Output of a DFT surrogate for materials that may not exist (not first-principles results):

Calculations on monoclinic Ho5Ti4Co4Si16 [No. 14] with ML-DFT-r2SCAN yield a formation energy of -0.71 eV per atom.